Estimated by a model fitted to DFT

At the ML-estimated r²SCAN+rVV10 level, P42/mnm MgH2(100) covered by Pm-3m TmIn3(100) (remark: this method failed a lab check: work of separation) shows a W_sep of 1.1 J/m2.

According to ML-estimated r²SCAN+rVV10, I4/m Ti5Te4(100) covered by Fm-3m NbN(100) has a W_sep of 0.6 J/m2.

At the ML-estimated r²SCAN+rVV10 level, R-3m PtCoO2(01-12) covered by I-4 Zr3Te(101) shows a W_sep of 3.3 J/m2.

According to ML-estimated r²SCAN+rVV10, I41/amd Sn(101) on Pm-3n V3Ge(111) has a W_sep of 3 J/m2.

At the ML-estimated r²SCAN+rVV10 level, P42/mnm ZnSb2O6(100) covered by P63/mmc AlTi4N3(0001) (remark: this method failed a lab check: work of separation) shows a W_sep of 5.5 J/m2.

According to ML-estimated r²SCAN+rVV10, Pm-3n Nb3Te(100) covered by Ibam Ti6Ge5(010) has a W_sep of 3.4 J/m2.

According to ML-estimated r²SCAN+rVV10, P42/mnm V8N(100) on Pnma LaLuO3(001) (remark: this method failed a lab check: work of separation) has a W_sep of 2.6 J/m2.

According to ML-estimated r²SCAN+rVV10, I41/amd TiO2(101) covered by P4/mmm FePt(001) (remark: this method failed a lab check: work of separation) has a W_sep of 1.8 J/m2.

According to ML-estimated r²SCAN+rVV10, Be(0001) on YF3(111) (remark: this method failed a lab check: a work of adhesion's change between two substrates) has a W_sep of 0.5 J/m2.

At the ML-estimated r²SCAN+rVV10 level, Fm-3m LaP(100) covered by P42/mmc PtS(001) shows a W_sep of 1.1 J/m2.

According to ML-estimated r²SCAN+rVV10, C2/m NbSb2(20-1) on Ia-3 Dy2O3(110) (remark: this method failed a lab check: work of separation) has a W_sep of 0.7 J/m2.

According to ML-estimated r²SCAN+rVV10, Fm-3m Au(100) covered by Fm-3m Co2MnSn(100) has a W_sep of 3.6 J/m2.

At the ML-estimated r²SCAN+rVV10 level, P63mc AlN(10-10) covered by P-3m1 PtSe2(0001) (remark: this method failed a lab check: work of separation) shows a W_sep of 0.6 J/m2.

At the ML-estimated r²SCAN+rVV10 level, Fm-3m GeTe(110) covered by F-43m ScNiBi(100) shows a W_sep of 1.4 J/m2.

At the ML-estimated r²SCAN+rVV10 level, Cmce LaOS(201) covered by Fm-3m TiC(100) (remark: this method failed a lab check: work of separation) shows a W_sep of 0.9 J/m2.

According to ML-estimated r²SCAN+rVV10, Pa-3 PdSb2(110) on Fm-3m NbN(100) has a W_sep of 1.5 J/m2.

According to ML-estimated r²SCAN+rVV10, P4/mmm FeNi(001) on Pm-3m Ni3Si(111) has a W_sep of 4.4 J/m2.

At the ML-estimated r²SCAN+rVV10 level, P-3m1 La2O2S(01-11) covered by Pnma FeB(210) (remark: this method failed a lab check: work of separation) shows a W_sep of 1 J/m2.

At the ML-estimated r²SCAN+rVV10 level, Fd-3m HfW2(111) covered by I4/mmm NbGa3(001) shows a W_sep of 4.9 J/m2.

At the ML-estimated r²SCAN+rVV10 level, Pm-3m TmIn3(111) covered by Pm-3m LuPd(111) shows a W_sep of 2.3 J/m2.

According to ML-estimated r²SCAN+rVV10, Ag(001) on C-ended Ti3AlC(001) (remark: this method has passed no lab check, and failed one on pairs that react) has a W_sep of 2 J/m2.

At the ML-estimated r²SCAN+rVV10 level, R-3m Pt3Te4(0001) covered by Fm-3m Ni(110) shows a W_sep of 2.4 J/m2.

According to ML-estimated r²SCAN+rVV10, P-43m Cu3TaS4(110) covered by Pnnm RuSb2(110) has a W_sep of 0.8 J/m2.

At the ML-estimated r²SCAN+rVV10 level, C2/m MnPS3(001) covered by P6/mmm SrPd5(0001) (remark: this method failed a lab check: work of separation) shows a W_sep of 1.3 J/m2.